{"compound": "W4Ni2C", "space_group": "Fd-3m", "method": "ML-r2SCAN", "free-carrier plasma frequency [eV]": 3.34}
{"compound": "SrZrSi2O7", "space_group": "P21/c", "method": "ML-HSE06", "predicted energy band gap [eV]": 6.73}
{"compound": "Sn2Sb", "space_group": "Fd-3m", "method": "ML-r2SCAN", "resistivity ρ at 300 K [μΩ·cm]": 26.1}
{"compound": "Y5Pt4AuSnSb4", "space_group": "Pm", "method": "ML-HSE06", "predicted energy band gap [eV]": 0.00}
{"compound": "ZrTiNb", "space_group": "Pnma", "method": "ML-r2SCAN", "resistivity ρ at 300 K [μΩ·cm]": 117}
{"compound": "Na2AgPaS4", "space_group": "P2/m", "system": "Pa migration by the interstitial mechanism, charge: 2, path: the easiest", "method": "ML-HSE06 on a learned potential's paths", "migration energy [eV]": 1.15}
{"compound": "a-Al-P-Zr-O (cation ratio Al:P:Zr = 53:43:4)", "method": "ML-r2SCAN", "remark": "a learned potential made the glass", "static relative permittivity εr": 5.83}
{"compound": "C-type Gd2O3", "system": "V_O migration, ion charge: -2, path: the easiest", "method": "ML-r2SCAN on a learned potential's paths", "migration energy [eV]": 0.92}
{"compound": "HgS", "space_group": "F-43m", "system": "La substituting for Hg", "method": "ML-HSE06", "remark": "further charges may be stable", "(1+/0) charge transition level above the VBM [eV]": 0.35}
{"compound": "amorphous Ge57Pt25Al10Ga8 oxide", "method": "ML-r2SCAN", "remark": "a learned potential made the glass", "static relative permittivity εr": 7.8}
{"compound": "Ag", "space_group": "Fm-3m", "system": "Ga in dilute solid solution", "method": "ML-r2SCAN", "impurity solution energy relative to its pure element [eV]": -0.03}
{"compound": "LaYO3", "space_group": "C2/m", "system": "Y and La on each other's sites, charge: 0", "method": "ML-r2SCAN+U", "close anti-site pair energy [eV]": 0.03}